At the ML model of a learned potential level, glassy As$_3$Sb$_7$ shows a mass per unit volume of 5.73 g/cm³.
At the ML model of a learned potential level, glassy S-As-Ga-Se (24 at.% As, 23 at.% Ga and 20 at.% Se, balance S) shows a mass per unit volume of 3.86 g/cm³.
At the ML model of a learned potential level, melt-quenched amorphous Ga-Sb-As (15 at.% Sb and 10 at.% As, balance Ga) shows a mass per unit volume of 5.04 g/cm³.
At the ML model of a learned potential level, amorphous Ge24Si15S61 shows a mass per unit volume of 2.45 g/cm³.
According to an ML model of a learned potential, glassy Te-Se-S-Si (37 at.% Se, 7 at.% S and 5 at.% Si, balance Te) has a mass per unit volume of 4.84 g/cm³.
According to an ML model of a learned potential, glassy Si-Ti-Sr-O (cation ratio Si:Ti:Sr = 47:37:16) has a mass per unit volume of 3.25 g/cm³.
According to an ML model of a learned potential, amorphous Ta50Ga44Al6 oxynitride with 38% N has a mass per unit volume of 6.09 g/cm³.
According to an ML model of a learned potential, glassy Al-Si-La-O (cation ratio Al:Si:La = 65:20:15) has a mass per unit volume of 3.42 g/cm³.
At the ML model of a learned potential level, amorphous Si45La31Sr18Y6 oxynitride with 15% N shows a mass per unit volume of 4.45 g/cm³.
According to an ML model of a learned potential, glassy Si$_{28.7}$Sr$_{5.3}$Mg$_{3.8}$O$_{53.5}$N$_{8.7}$ has a mass per unit volume of 2.78 g/cm³.
At the ML model of a learned potential level, glassy Si$_{22.8}$Ti$_{13.9}$O$_{43}$N$_{20.3}$ shows a mass per unit volume of 3.12 g/cm³.
At the ML model of a learned potential level, amorphous Ge34Si33S33 shows a mass per unit volume of 3.21 g/cm³.
According to an ML model of a learned potential, glassy Se-Ga (29 at.% Ga, balance Se) has a mass per unit volume of 4.45 g/cm³.
According to an ML model of a learned potential, glassy Te-Al-S-As (15 at.% Al, 15 at.% S and 14 at.% As, balance Te) has a mass per unit volume of 4.85 g/cm³.
At the ML model of a learned potential level, glassy S-Te-Sb-Ge-Si (24 at.% Te, 23 at.% Sb, 16 at.% Ge and 10 at.% Si, balance S) shows a mass per unit volume of 4.35 g/cm³.
According to an ML model of a learned potential, glassy Si$_2$SbTe$_7$ has a mass per unit volume of 4.88 g/cm³.
According to an ML model of a learned potential, amorphous Al73La20Sc7 oxide has a mass per unit volume of 3.87 g/cm³.
According to an ML model of a learned potential, amorphous Si17Ge18As7Te58 has a mass per unit volume of 4.75 g/cm³.
At the ML model of a learned potential level, glassy Se-Ge-Si (31 at.% Ge and 12 at.% Si, balance Se) shows a mass per unit volume of 4.12 g/cm³.
At the ML model of a learned potential level, glassy Ge-Te-Si (43 at.% Te and 7 at.% Si, balance Ge) shows a mass per unit volume of 5.07 g/cm³.
At the ML model of a learned potential level, glassy Si-Al-La-O (cation ratio Si:Al:La = 46:39:15) shows a mass per unit volume of 3.13 g/cm³.
According to an ML model of a learned potential, glassy Ga$_{29.3}$Sr$_{14.4}$O$_{52.4}$N$_{3.9}$ has a mass per unit volume of 4.27 g/cm³.
According to an ML model of a learned potential, glassy Si$_{31.1}$Mg$_{4.6}$O$_{59.1}$N$_{5.1}$ has a mass per unit volume of 2.36 g/cm³.
At the ML model of a learned potential level, glassy (Ga$_{0.67}$Sc$_{0.27}$Al$_{0.06}$)$_2$O$_3$ shows a mass per unit volume of 4.12 g/cm³.
At the ML model of a learned potential level, glassy Al-La-Si-Ti-O (cation ratio Al:La:Si:Ti = 41:35:17:7) shows a mass per unit volume of 4.24 g/cm³.
According to an ML model of a learned potential, glassy La-Si-Al-O (cation ratio La:Si:Al = 53:26:21) has a mass per unit volume of 4.81 g/cm³.
At the ML model of a learned potential level, glassy Si-Al-Sr-O (cation ratio Si:Al:Sr = 70:21:9) shows a mass per unit volume of 2.49 g/cm³.
At the ML model of a learned potential level, amorphous La70Ta16Se7Ti7 oxide shows a mass per unit volume of 6.09 g/cm³.
At the ML model of a learned potential level, glassy Se-Si (48 at.% Si, balance Se) shows a mass per unit volume of 3.16 g/cm³.
According to an ML model of a learned potential, glassy S-N (28 at.% N, balance S) has a mass per unit volume of 2.41 g/cm³.
At the ML model of a learned potential level, glassy Si$_{17.5}$Al$_{10.2}$Ta$_{8.8}$O$_{45.7}$N$_{17.8}$ shows a mass per unit volume of 4.12 g/cm³.
According to an ML model of a learned potential, glassy Se-S-Si (35 at.% S and 11 at.% Si, balance Se) has a mass per unit volume of 3.03 g/cm³.